Estimates for ideal, clean interfaces

α-Ta (100)/NaCl-type HoS (100) interface by ML-r2SCAN+rVV10 => work of separation 2.21 J m⁻²
monoclinic Cu6Sn5 (110)/cubic SiGe (110) interface by ML-r2SCAN+rVV10 (remark: this method failed a lab check: work of separation) => work of separation 1.83 J m⁻²
Cu3Au-type NbIr3 (110)/hexagonal Hf (10-11) interface by ML-r2SCAN+rVV10 => work of separation 6.19 J m⁻²
cubic LaZn (110)/tetragonal Ta2Se (001) interface by ML-r2SCAN+rVV10 => work of separation 1.13 J m⁻²
Fm-3m Pt(111) on P6/mmm ThNi2(10-11) by ML-r2SCAN+rVV10 => work of separation 4.21 J m⁻²
B3 BeTe (110)/tetragonal AgGaS2 (101) interface by ML-r2SCAN+rVV10 => work of separation 0.35 J m⁻²
P4/mbm Mo3B2(201) on I4/mmm Pr2O2Te(103) by ML-r2SCAN+rVV10 (remark: this method failed a lab check: work of separation) => work of separation 1.73 J m⁻²
hexagonal Ti2AlC (0001)/α-Tl (10-10) interface by ML-r2SCAN+rVV10 => work of separation 2.33 J m⁻²
4H SiC(0001)A on R-3m AgScO2(0001) by ML-r2SCAN+rVV10 => work of separation 1.99 J m⁻²
orthorhombic InS (100)/orthorhombic CaSnO3 (001) interface by ML-r2SCAN+rVV10 => work of separation 0.71 J m⁻²
trigonal Se (10-10)/trigonal CaCd2P2 (10-11) interface by ML-r2SCAN+rVV10 => work of separation 0.46 J m⁻²
Au (001)–In2O3 (0001) (corundum type) interface by ML-r2SCAN+rVV10 (remark: this method failed a lab check: a work of adhesion's change between two substrates) => work of separation 1.13 J m⁻²
Ba(110) on TaC(001) (rock salt structure) by ML-r2SCAN+rVV10 (remark: this method has passed no lab check, and failed one on pairs that react) => work of separation 1.35 J m⁻²
cubic CoGa (110)/monoclinic Al2O3 (100) interface by ML-r2SCAN+rVV10 (remark: this method failed a lab check: work of separation) => work of separation 0.36 J m⁻²
β-MoTe2 (001)/NaCl-type TbTe (100) interface by ML-r2SCAN+rVV10 => work of separation 0.76 J m⁻²
tetragonal PtS (110)/cubic perovskite RbCaF3 (100) interface by ML-r2SCAN+rVV10 => work of separation 0.54 J m⁻²
orthorhombic Cu2GeTe3 (121)/D019 Ti3Al (10-10) interface by ML-r2SCAN+rVV10 => work of separation 2.99 J m⁻²
fcc Cu (100)/trigonal Ge2As2Te5 (0001) interface by ML-r2SCAN+rVV10 (remark: this method failed a lab check: work of separation) => work of separation 1.3 J m⁻²
face-centered cubic Rh (100)/NaCl-type InTe (110) interface by ML-r2SCAN+rVV10 => work of separation 2.56 J m⁻²
rhombohedral NaN3 (11-20)/anti-K2NiF4-type Ca4P2O (110) interface by ML-r2SCAN+rVV10 => work of separation 0.52 J m⁻²
hexagonal Hf3Al3C5 (0001)/hexagonal Cd (10-11) interface by ML-r2SCAN+rVV10 => work of separation 1.95 J m⁻²
ε-GaSe (0001)/zircon-type CaCrO4 (100) interface by ML-r2SCAN+rVV10 => work of separation 0.3 J m⁻²
cubic SrTl (110)/tetragonal Ga2AsP (112) [zincblende (110)] interface by ML-r2SCAN+rVV10 (remark: this method failed a lab check: work of separation) => work of separation 1.34 J m⁻²
hexagonal TaSi2 (10-10)/hexagonal ZrB2 (0001) interface by ML-r2SCAN+rVV10 => work of separation 4.3 J m⁻²
hexagonal NdGa2 (10-12)/orthorhombic Cu2GeTe3 (010) interface by ML-r2SCAN+rVV10 => work of separation 1.69 J m⁻²
Fm-3m ZrC(100) on Pm-3n Nb3Sn(100) by ML-r2SCAN+rVV10 => work of separation 2.91 J m⁻²
B2 NdZn (110)/B1 KI (110) interface by ML-r2SCAN+rVV10 (remark: this method failed a lab check: work of separation) => work of separation 0.53 J m⁻²
ε-Ni3N (0001)/CdI2-type PdTe2 (0001) interface by ML-r2SCAN+rVV10 => work of separation 2.37 J m⁻²
P63/mmc Dy(10-11) on Pm-3n Nb3Sn(111) by ML-r2SCAN+rVV10 => work of separation 2.91 J m⁻²
hexagonal Pt2Si3 (0001)/A15 Nb3Te (111) interface by ML-r2SCAN+rVV10 => work of separation 4.33 J m⁻²
α-Al (111)/cubic BaSnO3 (110) interface by ML-r2SCAN+rVV10 (remark: this method failed a lab check: work of separation) => work of separation 2.27 J m⁻²
Ag (001)–scheelite-type CaMoO4 (112) interface by ML-r2SCAN+rVV10 (remark: this method failed a lab check: a work of adhesion's change between two substrates) => work of separation 0.59 J m⁻²